Surrogate-model predictions

When the Zr_{Ge}–Cr_{i} center in α-quartz germanium dioxide is calculated with ML-estimated HSE06 hybrid DFT (remark: shallow levels aren't counted), the donor level (0/+) above E_v is 4.05 eV.
We ran estimated HSE06 hybrid DFT on the Ga_{Sn}–Co_{i} center in tetragonal tin monoxide and found that its pair binding energy (energy released on pairing) for neutral defects is 1.01 eV.
When Ge on Zn's site next to interstitial Zn in wurtzite ZnO (space group P63mc) is calculated with ML-estimated HSE06 hybrid DFT, the pair binding energy (energy released on pairing) for p-type limit, E_F = E_v is -1.79 eV.
We ran ML-HSE06 hybrid DFT on the Sc_{Hf}–Se_{O} center in monoclinic hafnium oxide (space group P2_1/c) (remark: shallow levels aren't counted) and found that its transition level (5+/7+) above E_v is 0.45 eV.
We ran ML-predicted HSE06 hybrid DFT on the Cl_{O}–C_{i} center in monoclinic zirconia (remark: shallow levels aren't counted) and found that its double acceptor level (2-/-) above E_v is 5.07 eV.
When a pair made of the Si self-interstitial and a vanadium interstitial in diamond cubic silicon is calculated with estimated HSE06 hybrid DFT, the pair binding energy (energy released on pairing) for Si_{i}⁰ + vanadium_{i}⁰ ⇌ (Si_{i}-vanadium_{i})⁰ is 2.46 eV.
We ran ML-HSE06 hybrid DFT on the Ti_{Zn}–Na_{i} center in IGZO (space group P2/m) (ordered alloy phase) and found that its pair binding energy (energy released on pairing) for Ti_{Zn}²⁺ + Na_{i}⁺ ⇌ (Ti_{Zn}-Na_{i})³⁺ is -0.66 eV.
We ran ML-HSE06 hybrid DFT on the Mg_{Si}–Cr_{i} center in α-quartz silica (space group P3_221) (remark: shallow levels aren't counted) and found that its acceptor level (-/0) above E_v is 3.75 eV.
We ran estimated HSE06 hybrid DFT on the Co_{i}–Cu_{i} center in α-alumina and found that its pair binding energy (energy released on pairing) for Co_{i}⁻ + Cu_{i}⁺ ⇌ (Co_{i}-Cu_{i})⁰ is 1.58 eV.
When the Sr_{Ga}–Ga_{i} center in beta-gallium oxide (space group C2/m) is calculated with ML-estimated HSE06 hybrid DFT, the pair binding energy (energy released on pairing) for Sr_{Ga}⁻ + Ga_{i}³⁺ ⇌ (Sr_{Ga}-Ga_{i})²⁺ is 1.67 eV.
When the S_{Te}–V_{Te} center in zinc telluride (space group F-43m) is calculated with ML-estimated HSE06 hybrid DFT, the pair binding energy (energy released on pairing) for n-type limit, E_F = E_c is 0.24 eV.
When the Ca_{In}–V_{In} center in c-indium oxide is calculated with ML-estimated HSE06 hybrid DFT, the pair binding energy (energy released on pairing) for neutral defects is 1.42 eV.
We ran estimated r2SCAN meta-GGA on diffusion of the Cu_{N}-V_{N} complex in titanium nitride (space group Fm-3m) (rock-salt) and found that its migration barrier is 3.31 eV.
When N migration by the vacancy mechanism in Ni (space group Fm-3m) (fcc, on Ni's site, paired with a vacancy of Ni) is calculated with ML-estimated r2SCAN meta-GGA, the migration barrier is 1.26 eV.
When the F_{N}–N_{i} center in wurtzite gallium nitride (space group P6_3mc) is calculated with ML-HSE06 hybrid DFT (remark: shallow levels aren't counted), the double donor level (+/2+) above E_v is 0.32 eV.
We ran surrogate r2SCAN meta-GGA on diffusion of the Re_{Ti}-V_{Ti} complex in titanium dioxide (space group I4_1/amd) (anatase, charge state -1) and found that its migration barrier is 2.77 eV.